Values estimated by a neural network for materials that may not exist.

When monoclinic Rb2NiF6 in No. 6 is calculated with ML-r²SCAN shifted to the HSE06 gap, the birefringence value (Δn) at λ = 589 nm is 0.03.

We ran ML-r2SCAN meta-GGA on Sc2In4O7 in P63 and found that its total magnetic moment per atom is 0.00 μB per atom.

When orthorhombic CaGaON in No. 29 is calculated with ML-r2SCAN meta-GGA, the longitudinal e_max is 1.2 C/m2.

We ran ML-r2SCAN meta-GGA on orthorhombic Mo5Hf5Ga6 in No. 38 and found that its mean sound speed is 3.2 km/s.

When Y4SbAsS2 in P2/m is calculated with ML-r2SCAN meta-GGA, the spectral extent of optical hyperbolicity is 0.00 eV.

When monoclinic PtV3O8 in No. 8 is calculated with ML-r²SCAN+U and HSE06, the maximum shear piezoelectric response d_shear is 15 pC/N.

We ran ML-r2SCAN meta-GGA on orthorhombic ZrTiSi in No. 62 and found that its reflectivity (450 nm) is 47 %.

We ran ML-r²SCAN+U on rhombohedral BaTi(PO4)2 in No. 148 and found that its in-plane (ab) hole effective mass is 4 mₑ.

We ran ML-r²SCAN+U on AcMgOsO6 in P312 and found that its splitting between the top valence band and the next same-spin band is 1.71 eV.

We ran ML-r²SCAN+U on triclinic Nd2Mn5SiB2O16 in No. 1 (at T = 300 K) and found that its phononic thermal diffusivity is 1.2 mm²/s.

When cubic Cd3ZnSe4 in No. 215 is calculated with ML-r²SCAN+rVV10 and r²SCAN, the maximum effective transverse piezoelectric stress constant of a clamped thin film is 0.19 C/m2.

When Rb2LiEuF6 in I4/m is calculated with ML-r²SCAN shifted to the HSE06 gap, the RI at 589 nm is 1.4.

We ran ML-r2SCAN meta-GGA on orthorhombic Dy3GaSe2 in No. 71 and found that its reflectivity (650 nm) is 41 %.

When orthorhombic Hf2ZrPtAu2P3 in No. 38 is calculated with ML-r2SCAN meta-GGA, the ε″ (interband, 1.5 eV) is 20.

We ran ML-r²SCAN+rVV10 on tetragonal MgCaO2 in No. 80 and found that its electron DOS mass m_de is 0.4 mₑ.

When orthorhombic Ta3Ru4Mn in No. 47 is calculated with ML-r2SCAN meta-GGA, the C11 is 373 GPa.